formula & space group & theory & specific heat at constant volume at 298 K [J/g·K] \\
\hline
Y2Cl5 & P2_1/m & ML-r2SCAN+rVV10 & 0.459 \\
La3AmO7 & Cmcm & ML-r2SCAN & 0.306 \\
Ba2ScSbO6 & Fm-3m & ML-r2SCAN & 0.375 \\
Mg2Cr3 & I4/mmm & ML-r2SCAN & 0.572 \\
Ca2FeCuIr2O12 & P312 & ML-r2SCAN+U & 0.441 \\
Hf2VP3O12 & P2_1 & ML-r2SCAN+U & 0.430 \\
Ag2HgSiSe4 & I-42m & ML-r2SCAN & 0.247 \\
Ti8C5 & R-3m & ML-r2SCAN & 0.536 \\
CaBeS2 & C2 & ML-r2SCAN & 0.742 \\
DyScSeS2 & Cmc21 & ML-r2SCAN+rVV10 & 0.331 \\
Li2In2SnSe6 & Pna2_1 & ML-r2SCAN & 0.308 \\
Y3Ag3SeS8 & R-3m & ML-r2SCAN & 0.377 \\
Ba2SrGa3Bi3S4O8 & C2/m & ML-r2SCAN & 0.309 \\
Zr7Be21In2Au & Pmmn & ML-r2SCAN & 0.463 \\
MgAgAu & I422 & ML-r2SCAN & 0.217 \\
Ca2La2MgTi3O12 & P-1 & ML-r2SCAN & 0.547 \\